Crystal & Space group & Case & Functional & Remark & Result \\
\hline
monoclinic arsenic telluride (100)/antifluorite beryllium carbide (111) interface & - & - & ML-r2SCAN+rVV10 with HSE06 band edges & - & valence offset (film less substrate) -0.34 eV \\
Sc3Nb3Al9V12Au4 & I-4m2 & - & ML-r²SCAN & - & shear modulus 66 GPa \\
tetragonal zirconium trialuminide (001)/orthorhombic V$_{2}$MoO$_{8}$ (010) interface & - & - & ML-r2SCAN+rVV10 with HSE06 band edges & this method failed a lab check & electron barrier -0.20 eV \\
Zr-Au-Sn compound Zr$_{6}$AuSn & Pm$\bar{3}$, cubic & (111)-oriented surface & ML-r²SCAN & - & surface energy 1.79 J/m2 \\
KCsLa$_{4}$O$_{4}$Te$_{3}$ & I4mm, tetragonal & - & ML-r²SCAN & - & formation energy -2.77 eV/atom \\
barium yttrium gold selenide BaYAuSe$_{3}$ & Cmcm, orthorhombic & - & ML-r2SCAN+rVV10 & - & hole mass 0.59 m_e \\
gallium nitride (10$\bar{1}$0) (wurtzite structure)/lithium (110) interface & - & - & ML-r2SCAN+rVV10 with HSE06 band edges & - & electron barrier 1.14 eV \\
Lu$_{3}$Ir gate on alumina & - & - & ML-r²SCAN & a learned potential made the glass & unrelaxed work of separation 3.34 J/m² \\
amorphous Co81B9Hf10 & - & - & ML-r²SCAN & a learned potential made the glass & formation energy 0.00 eV/atom \\
Ba3Sr3Al4O12 & C2/m & (20-1) surface, from the bulk band edges & ML-HSE06 & - & ionization energy 5.53 eV \\
largely disordered Sn$_{3}$Nb gate on hafnium silicate & - & - & ML-r²SCAN & a learned potential made the glass & unrelaxed work of separation 0.38 J/m² \\
Y-Ga-Pd-Rh compound YGa$_{7}$Pd$_{3}$Rh & P6/mmm, hexagonal & - & ML-r²SCAN & - & plasma frequency 4.79 eV \\
Mg$_{4}$TeSe$_{3}$ & P3m1, trigonal & - & ML-r²SCAN & - & electronic permittivity 4.46 \\
body-centered cubic molybdenum (110)/germanium carbide (110) [F$\bar{4}$3m] interface & - & - & ML-r2SCAN+rVV10 with HSE06 band edges & this method failed a lab check & electron barrier 0.71 eV \\
CsInHf7O16 & P1 & - & ML-r²SCAN & - & mean electron effective mass 1.16 m_e \\
Y-Co-Ga compound Y$_{2}$Co$_{15}$Ga$_{2}$ & R$\bar{3}$m, rhombohedral & (01$\bar{1}$5)-oriented surface & ML-r²SCAN & - & surface energy 2.04 J/m2 \\
Mn-V-Co-Ni compound Mn$_{2}$V$_{15}$Co$_{24}$Ni$_{2}$ & R$\bar{3}$m, rhombohedral & - & ML-r²SCAN & - & shear modulus 102 GPa \\
solid solution of chromium in nickel at a temperature of 700 K & - & - & ML-r²SCAN & - & free energy of segregation to grain boundaries -0.18 eV \\
praseodymium technetium oxide Pr$_{2}$TcO$_{5}$ & I4/m, tetragonal & - & ML-HSE06 & - & electronic permittivity 5.06 \\
GaRu on amorphous ZrO2 with 2 O/nm² between them & - & - & ML-r²SCAN & a learned potential made the glass & unrelaxed work of separation 2.05 J/m² \\
BAlO$_{3}$(121) & Pnma, orthorhombic & - & ML-r²SCAN & - & surface energy 1.14 J/m2 \\
Mn-Pt-Al compound MnPt$_{8}$Al$_{2}$ & C2/m, monoclinic & (100)-oriented surface & ML-r²SCAN & - & work function 4.91 eV \\
Ni5Zr & Cmmm & (111) surface & ML-r²SCAN & - & surface energy 2.41 J/m2 \\
crystalline Ta3Hf on amorphous ZrO2 & - & - & ML-r²SCAN & a learned potential made the glass; this method failed a lab check & effective work function 3.65 eV \\
a-Zn$_{0.5}$Sn$_{0.35}$Ge$_{0.15}$O$_{1.5}$ & - & - & ML-r2SCAN+rVV10 & a learned potential made the glass & Young's modulus 105 GPa \\
Ca$_{6}$Ce$_{3}$AgAs$_{2}$O$_{18}$ & P1, triclinic & - & ML-r²SCAN & - & mean electron effective mass 31 m_e \\
Bi$_{2}$(SO$_{4}$)(TeO$_{3}$)$_{2}$ & C2/c, monoclinic & substitutional chlorine on the oxygen site & ML-r2SCAN with HSE06 band edges & further charges may be stable & transition level above valence band (0/-1) 3.38 eV \\
hafnium & P6$_{3}$/mmc, hexagonal & dilute limit of Al doping & ML-r²SCAN & - & heat of solution from its element -0.63 eV \\
BaMn$_{2}$O$_{2}$Br$_{2}$ & Pbcn, orthorhombic & bromine vacancy, under the most favorable growth conditions for the defect & ML-r2SCAN with HSE06 band edges & further charges may be stable & formation energy with Fermi level in mid gap 0.92 eV \\
bismuth gallium oxide BiGaO$_{3}$ & C2/m, monoclinic & - & ML-r2SCAN+rVV10 & - & estimated band gap 2.44 eV \\
a-B$_{0.21}$Se$_{0.48}$S$_{0.31}$ & - & - & ML-r2SCAN+rVV10 & a learned potential made the glass & density 3.13 g/cm³ \\
HfVN2 & P4/mmm & Hf and V on each other's sites, charge: 0 & ML-r²SCAN & - & energy to exchange two nearby atoms 0.20 eV \\